Estimates for ideal, clean interfaces

{"formula": "cubic SrPd2 (100)/tetragonal HfSiS (001) junction", "xc": "ML-predicted r2SCAN+rVV10", "ideal work of separation [J m⁻²]": 1.37}